Surrogate-model predictions

[surrogate r²SCAN+rVV10] tetragonal Nb4O5(100)/cubic TiIr3(110): separation work = 4.6 J/m²
[surrogate r²SCAN+rVV10] cubic ZnS(110)/orthorhombic Bi2SiO5(100): separation work = 0.7 J/m²
[surrogate r²SCAN+rVV10] cubic BaF2(111)/enargite-type Cu3PSe4(010): separation work = 0.28 J/m²
[surrogate r²SCAN+rVV10] tetragonal CoGa3(100)/orthorhombic MoP2(010): separation work = 1.72 J/m²
[surrogate r²SCAN+rVV10] tetragonal InBi(001)/NaCl-type NaH(100) (remark: this method failed a lab check: work of separation): separation work = 0.31 J/m²
[surrogate r²SCAN+rVV10] Pm-3m TmTl(100) on P-6m2 MoC(11-20): separation work = 3.5 J/m²
[surrogate r²SCAN+rVV10] P63/mmc Mg(0001) on Pbca ZnAs(010) (remark: this method failed a lab check: work of separation): separation work = 1.25 J/m²
[surrogate r²SCAN+rVV10] Pm-3m Pd3Sn(100) on P21/c Pt5Se4(001): separation work = 2.14 J/m²
[surrogate r²SCAN+rVV10] monoclinic Hf2Te(001)/half-Heusler YNiSb(110) (remark: this method failed a lab check: work of separation): separation work = 1.33 J/m²
[surrogate r²SCAN+rVV10] trigonal Ti3O(0001)/MAX-phase Ti2AlN(0001): separation work = 4.75 J/m²
[surrogate r²SCAN+rVV10] α-W(111)/hexagonal LaGa2(0001): separation work = 4.34 J/m²
[surrogate r²SCAN+rVV10] L12 NbRh3(100)/cubic ScB12(110): separation work = 4.64 J/m²